Estimated by a model fitted to DFT

{"formula": "Fd-3m ZrW2(110) on Cmc21 HfGeTe4(010)", "xc": "surrogate r2SCAN+rVV10", "remark": "this method failed a lab check: work of separation", "work of separation [J/m²]": 2.2}
{"formula": "Ca3SnO(110) (Pm-3m) on top of Rb2PtCl6(110) (Fm-3m)", "xc": "surrogate r2SCAN+rVV10", "work of separation [J/m²]": 1.5}
{"formula": "R-3c NdAlO3(11-20) on P-43m Cu3TaS4(110)", "xc": "surrogate r2SCAN+rVV10", "work of separation [J/m²]": 1.1}
{"formula": "Ti(10-11) (P63/mmc) on top of Lu(10-11) (P63/mmc)", "xc": "surrogate r2SCAN+rVV10", "work of separation [J/m²]": 3.1}
{"formula": "Fm-3m Al(111) on I41/a SrMoO4(112)", "xc": "surrogate r2SCAN+rVV10", "remark": "this method failed a lab check: work of separation", "work of separation [J/m²]": 0.6}
{"formula": "Fe(110) (Im-3m) on top of Ag2ZnSnS4(103) (I-42m)", "xc": "surrogate r2SCAN+rVV10", "remark": "this method failed a lab check: work of separation", "work of separation [J/m²]": 2.5}
{"formula": "RbCl(100) (Fm-3m) on top of BaAgP(10-10) (P63/mmc)", "xc": "surrogate r2SCAN+rVV10", "work of separation [J/m²]": 0.5}
{"formula": "Au(111) (Fm-3m) on top of Cu2HgSiTe4(001) (I-42m)", "xc": "surrogate r2SCAN+rVV10", "remark": "this method failed a lab check: work of separation", "work of separation [J/m²]": 1}
{"formula": "P63/mmc CrSb(10-10) on P-3m1 MgO2H2(0001)", "xc": "surrogate r2SCAN+rVV10", "remark": "this method failed a lab check: work of separation", "work of separation [J/m²]": 0.2}
{"formula": "PtSe2(0001) (P-3m1) on top of Nb2B3(010) (Cmcm)", "xc": "surrogate r2SCAN+rVV10", "work of separation [J/m²]": 2.1}
{"formula": "TaB2(10-11) (P6/mmm) on top of Cu2SnTe3(010) (Imm2)", "xc": "surrogate r2SCAN+rVV10", "work of separation [J/m²]": 1.3}
{"formula": "P-3m1 SnSe2(0001) on R-3m TlBiTe2(0001)", "xc": "surrogate r2SCAN+rVV10", "work of separation [J/m²]": 0.3}
{"formula": "ZnSiN2(100) (Pna21) on top of RbDyO2(0001) (R-3m)", "xc": "surrogate r2SCAN+rVV10", "work of separation [J/m²]": 0.5}
{"formula": "Co(111) (Fm-3m) on top of Hg3S2Cl2(100) (I213)", "xc": "surrogate r2SCAN+rVV10", "remark": "this method failed a lab check: work of separation", "work of separation [J/m²]": 2.2}
{"formula": "PdCoO2(0001) (R-3m) on top of Fe2B(211) (I4/mcm)", "xc": "surrogate r2SCAN+rVV10", "work of separation [J/m²]": 4.9}
{"formula": "LiTl(100) (Pm-3m) on top of RbBr(100) (Fm-3m)", "xc": "surrogate r2SCAN+rVV10", "remark": "this method failed a lab check: work of separation", "work of separation [J/m²]": 0.3}
{"formula": "PtSn2(111) (Fm-3m) on top of SrAgP(10-10) (P63/mmc)", "xc": "surrogate r2SCAN+rVV10", "remark": "this method failed a lab check: work of separation", "work of separation [J/m²]": 1}
{"formula": "R-3m PdCoO2(01-12) on Pnma Ni2Si(100)", "xc": "surrogate r2SCAN+rVV10", "work of separation [J/m²]": 2.3}
{"formula": "CaSnO3(100) (Pnma) on top of RbCl(110) (Fm-3m)", "xc": "surrogate r2SCAN+rVV10", "work of separation [J/m²]": 0.5}
{"formula": "BaAg5(10-10) (P6/mmm) on top of Hf3Si2(100) (P4/mbm)", "xc": "surrogate r2SCAN+rVV10", "work of separation [J/m²]": 2.7}
{"formula": "Sc3InN(110) (Pm-3m) on top of KNdS2(10-14) (R-3m)", "xc": "surrogate r2SCAN+rVV10", "remark": "this method failed a lab check: work of separation", "work of separation [J/m²]": 1.1}
{"formula": "BaTe3(001) (P-421m) on top of NaTmS2(10-14) (R-3m)", "xc": "surrogate r2SCAN+rVV10", "work of separation [J/m²]": 0.4}
{"formula": "CoSn(20-21) (P6/mmm) on top of Nb2AlC(0001) (P63/mmc)", "xc": "surrogate r2SCAN+rVV10", "work of separation [J/m²]": 4.1}
{"formula": "Ga(001) (Cmce) on top of AgCuS(001) (Cmcm)", "xc": "surrogate r2SCAN+rVV10", "remark": "this method failed a lab check: work of separation", "work of separation [J/m²]": 1.5}